Estimated by a model fitted to DFT

B2 YAg(110)/orthorhombic IrGe(101) stack by ML-r2SCAN+rVV10 → W<sub>sep</sub> 3.07 J/m^2
lead(001) on top of hafnium germanate (112) by ML-r2SCAN+rVV10 (remark: this method failed a lab check: a work of adhesion's change between two substrates) → W<sub>sep</sub> 0.93 J/m^2
orthorhombic AlInN<sub>2</sub>(100) [wurtzite (11-20)]/tetragonal strontium orthotitanate (001) stack by ML-r2SCAN+rVV10 → W<sub>sep</sub> 2.39 J/m^2
P21/m HfTe3(001) on Pm-3m LuMg(100) by ML-r2SCAN+rVV10 → W<sub>sep</sub> 2.55 J/m^2
Pm-3m BaSnO3(100) on I4mm Pb2ZrTiO6(110) [perovskite (100)] by ML-r2SCAN+rVV10 → W<sub>sep</sub> 2.68 J/m^2
orthorhombic antiperovskite Ba<sub>3</sub>GeO(010)/tetragonal Ba<sub>4</sub>Sb<sub>2</sub>O(001) stack by ML-r2SCAN+rVV10 → W<sub>sep</sub> 0.79 J/m^2
fcc copper(100)/orthorhombic dicobalt silicide (100) stack by ML-r2SCAN+rVV10 → W<sub>sep</sub> 3.78 J/m^2
K(110) on Nb-ended NbB2(0001) (aluminium diboride structure) by ML-r2SCAN+rVV10 (remark: this method has passed no lab check, and failed one on pairs that react) → W<sub>sep</sub> 0.77 J/m^2
cubic yttrium hexaboride (110)/orthorhombic calcium orthostannate (010) stack by ML-r2SCAN+rVV10 (remark: this method failed a lab check: work of separation) → W<sub>sep</sub> 2.62 J/m^2
Fd-3m C(100) on P42/mmc PtS(101) by ML-r2SCAN+rVV10 → W<sub>sep</sub> 2.66 J/m^2
Pd(111) on V-ended VB2(0001) (aluminium diboride structure) by ML-r2SCAN+rVV10 (remark: this method has passed no lab check, and failed one on pairs that react) → W<sub>sep</sub> 5.27 J/m^2
monoclinic cobalt monogermanide (001)/chalcopyrite CaGeN<sub>2</sub>(001) stack by ML-r2SCAN+rVV10 (remark: this method failed a lab check: work of separation) → W<sub>sep</sub> 2.39 J/m^2
rock-salt neodymium antimonide (100)/hexagonal tungsten carbide (10-10) stack by ML-r2SCAN+rVV10 → W<sub>sep</sub> 2.19 J/m^2
Ni(001) on TaN(10−10) (tungsten carbide structure) by ML-r2SCAN+rVV10 (remark: this method has passed no lab check, and failed one on pairs that react) → W<sub>sep</sub> 3.1 J/m^2
C15 ZrW<sub>2</sub>(110)/cubic silicon(110) stack by ML-r2SCAN+rVV10 (remark: this method failed a lab check: work of separation) → W<sub>sep</sub> 4.73 J/m^2
tetragonal titanium aluminide (001)/orthorhombic lanthanum indate (110) stack by ML-r2SCAN+rVV10 (remark: this method failed a lab check: work of separation) → W<sub>sep</sub> 3.45 J/m^2
L21 Co<sub>2</sub>FeAl(100)/stannite Cu<sub>2</sub>CdSnTe<sub>4</sub>(001) stack by ML-r2SCAN+rVV10 (remark: this method failed a lab check: work of separation) → W<sub>sep</sub> 2.31 J/m^2
P63/mmc NiSb(10-10) on Fm-3m Rb2Te(111) by ML-r2SCAN+rVV10 (remark: this method failed a lab check: work of separation) → W<sub>sep</sub> 0.39 J/m^2
R3m NiS(02-21) on I-4 Zr3Te(110) by ML-r2SCAN+rVV10 → W<sub>sep</sub> 4.54 J/m^2
rhombohedral RbDyO<sub>2</sub>(10-14)/cubic zinc sulfide (110) stack by ML-r2SCAN+rVV10 → W<sub>sep</sub> 0.69 J/m^2
tetragonal tantalum phosphide (001)/orthorhombic bismuth metasilicate (100) stack by ML-r2SCAN+rVV10 (remark: this method failed a lab check: work of separation) → W<sub>sep</sub> 3.65 J/m^2
P63/mmc Re(10-11) on I-4 Cu2ZnSnSe4(100) by ML-r2SCAN+rVV10 (remark: this method failed a lab check: work of separation) → W<sub>sep</sub> 2.85 J/m^2
hexagonal tungsten diboride (0001)/hexagonal cadmium sulfide (10-10) stack by ML-r2SCAN+rVV10 (remark: this method failed a lab check: work of separation) → W<sub>sep</sub> 2.47 J/m^2
Pm-3m TiTc(110) on F-43m YPtSb(110) by ML-r2SCAN+rVV10 (remark: this method failed a lab check: work of separation) → W<sub>sep</sub> 2.82 J/m^2